{"compound": "amorphous Al49Si33B18 oxynitride with 35% N", "method": "ML-r2SCAN", "remark": "a learned potential made the glass", "static dielectric constant ε_0": 7.33}
{"compound": "amorphous (La2O3)0.8(Al2O3)0.2", "method": "ML-r2SCAN", "remark": "a learned potential made the glass", "static dielectric constant ε_0": 23.5}
{"compound": "amorphous (ZnO)0.561(Ga2O3)0.22(ZrO2)0.22", "method": "ML-r2SCAN", "remark": "a learned potential made the glass", "static dielectric constant ε_0": 14.5}
{"compound": "amorphous Ge32Se43Te25", "method": "ML-r2SCAN", "remark": "a learned potential made the glass", "static dielectric constant ε_0": 13.1}
{"compound": "amorphous (In2O3)0.508(GeO2)0.413(Al2O3)0.079", "method": "ML-r2SCAN", "remark": "a learned potential made the glass", "static dielectric constant ε_0": 13.4}
{"compound": "amorphous Na62Ge38 oxide", "method": "ML-r2SCAN", "remark": "a learned potential made the glass", "static dielectric constant ε_0": 8.1}
{"compound": "amorphous Si43Sn42Ni10Mg5 oxide", "method": "ML-r2SCAN", "remark": "a learned potential made the glass", "static dielectric constant ε_0": 8.7}
{"compound": "amorphous Si59Ti21Ca20 oxide", "method": "ML-r2SCAN", "remark": "a learned potential made the glass", "static dielectric constant ε_0": 8.1}
{"compound": "amorphous Nb0.61Na0.39O1.126N0.396", "method": "ML-r2SCAN", "remark": "a learned potential made the glass", "static dielectric constant ε_0": 19.0}
{"compound": "amorphous Ge41Se50S9 (at.%)", "method": "ML-r2SCAN", "remark": "a learned potential made the glass", "static dielectric constant ε_0": 13.2}
{"compound": "amorphous (ZnO)0.759(Ga2O3)0.149(ZrO2)0.092", "method": "ML-r2SCAN", "remark": "a learned potential made the glass", "static dielectric constant ε_0": 13.4}
{"compound": "amorphous (In2O3)0.294(Al2O3)0.294(SnO2)0.413", "method": "ML-r2SCAN", "remark": "a learned potential made the glass", "static dielectric constant ε_0": 13.1}
{"compound": "amorphous Hf0.58Lu0.38Al0.04O0.84N0.633", "method": "ML-r2SCAN", "remark": "a learned potential made the glass", "static dielectric constant ε_0": 20.9}
{"compound": "amorphous B0.45Al0.29Si0.26O0.716N0.61", "method": "ML-r2SCAN", "remark": "a learned potential made the glass", "static dielectric constant ε_0": 6.32}
{"compound": "amorphous Zr42Al35La13Hf10 oxynitride with 31% N", "method": "ML-r2SCAN", "remark": "a learned potential made the glass", "static dielectric constant ε_0": 20.6}
{"compound": "amorphous Si78Bi22 oxide", "method": "ML-r2SCAN", "remark": "a learned potential made the glass", "static dielectric constant ε_0": 6.40}
{"compound": "amorphous (HfO2)0.663(Al2O3)0.143(WO3)0.194", "method": "ML-r2SCAN", "remark": "a learned potential made the glass", "static dielectric constant ε_0": 14.7}
{"compound": "amorphous (ZnO)0.43(BaO)0.407(Al2O3)0.163", "method": "ML-r2SCAN", "remark": "a learned potential made the glass", "static dielectric constant ε_0": 12.6}
{"compound": "amorphous Hf60C23Si17 oxynitride with 23% N", "method": "ML-r2SCAN", "remark": "a learned potential made the glass", "static dielectric constant ε_0": 15.1}
{"compound": "amorphous Hf78Si15Al7 oxide", "method": "ML-r2SCAN", "remark": "a learned potential made the glass", "static dielectric constant ε_0": 15.5}
{"compound": "amorphous La96Hf4 oxynitride with 43% N", "method": "ML-r2SCAN", "remark": "a learned potential made the glass", "static dielectric constant ε_0": 28.1}
{"compound": "amorphous Ta79Al21 oxide", "method": "ML-r2SCAN", "remark": "a learned potential made the glass", "static dielectric constant ε_0": 15.2}
{"compound": "amorphous (SiO2)0.848(WO3)0.105(P2O5)0.047", "method": "ML-r2SCAN", "remark": "a learned potential made the glass", "static dielectric constant ε_0": 4.31}
{"compound": "amorphous Zn48Ga34Sn18 oxide", "method": "ML-r2SCAN", "remark": "a learned potential made the glass", "static dielectric constant ε_0": 13.1}